Estimated by a model fitted to DFT

We ran ML-r2SCAN+rVV10 on SrGa4 (112) with an YSe (100) overlayer and found that its ideal work of separation is 1.02 J m-2. When MnTe (0001) with a MgAu (110) overlayer is calculated with ML-r2SCAN+rVV10 (remark: this method failed a lab check: work of separation), the ideal work of separation is 0.66 J m-2. We ran ML-r2SCAN+rVV10 on Fm-3m HoTe(100) on Pnma AlO2H(100) (remark: this method failed a lab check: work of separation) and found that its ideal work of separation is 0.69 J m-2. When Fm-3m Pd(100) on I41/amd SrCu2O2(101) is calculated with ML-r2SCAN+rVV10 (remark: this method failed a lab check: work of separation), the ideal work of separation is 1.42 J m-2. We ran ML-r2SCAN+rVV10 on Pm-3n V3Si(111) on P63/mmc C(0001) and found that its ideal work of separation is 1.41 J m-2. When tetragonal BaTiO3 (100) with a NiSb (10-11) overlayer is calculated with ML-r2SCAN+rVV10 (remark: this method failed a lab check: work of separation), the ideal work of separation is 1.53 J m-2. When ScPd3 (100) with a NbRu (110) overlayer is calculated with ML-r2SCAN+rVV10, the ideal work of separation is 4.1 J m-2. We ran ML-r2SCAN+rVV10 on NdSe (100) with a NbRh3 (100) overlayer and found that its ideal work of separation is 2.78 J m-2.